Estimates for ideal, clean interfaces

| compound | functional | remark | work of separation [J m-2] |
|---|---|---|---|
| Fm-3m Al(110) on P63/mmc ScTe(10-10) | surrogate r²SCAN+rVV10 | - | 0.5 |
| TiAl3(112) on a HfO2(010) (Pbca) substrate | surrogate r²SCAN+rVV10 | this method failed a lab check: work of separation | 2.13 |
| Pm-3m NbRh3(100) on Pnma CaTiO3(010) | surrogate r²SCAN+rVV10 | this method failed a lab check: work of separation | 2.58 |
| Fm-3m Ir(100) on P42/mnm Ti2N(110) | surrogate r²SCAN+rVV10 | - | 6.1 |
| Fm-3m Cs2ZrCl6(111) on P-62m CaAgAs(10-10) | surrogate r²SCAN+rVV10 | - | 0.44 |
| Ni(001)/TaB(101) (CrB structure) interface | surrogate r²SCAN+rVV10 | this method has passed no lab check, and failed one on pairs that react | 4.69 |
| In(001) on a tetragonal GeO2(100) substrate | surrogate r²SCAN+rVV10 | this method failed a lab check: work of separation | 0.44 |
| CdBr2(0001) [4H polytype] on a Ba2OTe(001) substrate | surrogate r²SCAN+rVV10 | - | 0.28 |
| Zr5Te4(110) on an YB2(11-20) substrate | surrogate r²SCAN+rVV10 | - | 1.62 |
| ZrN(100) on an As2SO6(001) substrate | surrogate r²SCAN+rVV10 | this method failed a lab check: work of separation | 2.03 |
| cubic NbN(100) on a PtS(101) substrate | surrogate r²SCAN+rVV10 | this method failed a lab check: work of separation | 1.87 |
| Mg2NF(100) on a GeF2(100) substrate | surrogate r²SCAN+rVV10 | - | 1.25 |
| Pmmn RuB2(110) on R-3 CaSnO3(01-12) | surrogate r²SCAN+rVV10 | this method failed a lab check: work of separation | 2.01 |
| P-3m1 Tm2O2S(0001) on Fm-3m CaTe(100) | surrogate r²SCAN+rVV10 | - | 0.6 |
| NbIr(101) on a BaNbO3(111) substrate | surrogate r²SCAN+rVV10 | - | 3.54 |
| Sn(100) on a NiMnSb(110) substrate | surrogate r²SCAN+rVV10 | - | 1.51 |